Estimates, from a fitted model

Each compound, then its ML-estimated formation energy [eV/atom]
TiBiCo2 | -0.22
GdO3 | -2.5
CaFe4Si8 | -0.36
niobium diphosphide | -0.77
PtMn2 | -0.39
Cu0.7Sb0.3 | -0.04
Fe0.4Mg0.6Sb2O4 | -1.8
CdH2 | 0.17
cubic Rb2WI6 [#225] | -0.9
Ca2ZnMoS2O12 | -2.2
ErAsO4 | -2.7
HoSeI | -1.9
cesium phosphate | -2.5
tetragonal HfBe12 [#139] | -0.18
SbPS | -0.19
La3Ge4 | -0.9
ReVSO9 | -1.7
ZrTaSn2H4N7 | -0.46
TiBi | -0.38
orthorhombic mercury dihydride [#62] | 0.26
Ag2Pb | 0.05
NaGa5Te8 | -0.54
Eu3PbO5 | -2.9
LuB7O12 | -2.9